# Estimates from a network trained on simulations (not simulated directly)

ML-r2SCAN run on Ta (Im-3m), dilute Rh solute finished: solution enthalpy referenced to the pure solute element = -1.49 eV
ML-HSE06+SOC run on ZnS/Mg0.375Zn0.625S interface on GaAs(110) (remark: this method failed a lab check) finished: ΔEc (Zn0.625Mg0.375S relative to ZnS) = 0.20 eV
ML-r2SCAN+rVV10 run on Co(0001) contact to ZrS3 monolayer finished: unrelaxed interfacial cleavage energy = 2.44 J/m2
an ML model of the study of a defect (r2SCAN, against HSE06's band edges) run on Hf2ON2 (P1), interstitial Li (remark: further charges may be stable) finished: ΔHf of the defect at EF = E_VBM + Eg/2 in its most favorable growth limit = 0.74 eV
ML-DD-RSH-CAM run on Mg3NiO4 (Pm-3m), vacancy on the oxygen sublattice (remark: further charges may be stable) finished: charge-state transition level (+/0) referenced to the VBM = 3.80 eV
ML-r2SCAN run on Au2AgGa(100) slab (P-4m2) finished: work function Φ = 4.61 eV
ML-r2SCAN+U run on SiB2O4F (Pbca) finished: formation enthalpy = -2.67 eV atom⁻¹
ML-r2SCAN run on Sc2V2Ge2C(112) slab (I4/mmm) finished: surface formation energy = 1.73 J/m2